Estimates from a network trained on simulations for known or invented materials (not calculations).

AlMg$_{15}$Ni$_{2}$Sr$_{2}$ (P4/nmm) by ML-r²SCAN -> permittivity at 633 nm (ε1) -17.5
GaPt$_{2}$ (Fm-3m) by ML-r²SCAN -> permittivity at 633 nm (ε1) -5.3
LiAgRhF6 (P-31c) by ML-r²SCAN -> permittivity at 633 nm (ε1) 2.4
ScP (Fm-3m) by ML-r²SCAN -> permittivity at 633 nm (ε1) 8.4
AuGe$_{2}$Y$_{2}$ (P4/mbm) by ML-r²SCAN -> permittivity at 633 nm (ε1) 7.3
Bi$_{3}$Ca$_{2}$InNbRh$_{2}$ (Amm2) by ML-r²SCAN -> permittivity at 633 nm (ε1) 5.0
As$_{2}$AuPtSr$_{2}$ (P-6m2) by ML-r²SCAN -> permittivity at 633 nm (ε1) 5.0
ThCo2Ga2 (I4/mmm) by ML-r²SCAN -> permittivity at 633 nm (ε1) 1.3
Co$_{2}$In$_{2}$Si$_{3}$ (P3) by ML-r²SCAN -> permittivity at 633 nm (ε1) 8.8
Ca$_{9}$Ni$_{8}$P$_{13}$V$_{6}$ (P6$_{3}$mc) by ML-r²SCAN -> permittivity at 633 nm (ε1) 5.1
Au$_{5}$MgRa$_{3}$ (Pmmn) by ML-r²SCAN -> permittivity at 633 nm (ε1) -4.6
La2Au4SeGa3 (P-4m2) by ML-r²SCAN -> permittivity at 633 nm (ε1) -3.7
CoNdSb$_{9}$Zr$_{3}$ (P2/m) by ML-r²SCAN -> permittivity at 633 nm (ε1) 7.8
FeTi$_{3}$ (Pm-3n) by ML-r²SCAN -> permittivity at 633 nm (ε1) -4.7
BiGe$_{3}$Sr (P-1) by ML-r²SCAN -> permittivity at 633 nm (ε1) 8.6
As$_{3}$Pd$_{5}$Sn$_{10}$Te$_{6}$ (Pmm2) by ML-r²SCAN+rVV10 -> permittivity at 633 nm (ε1) -3.1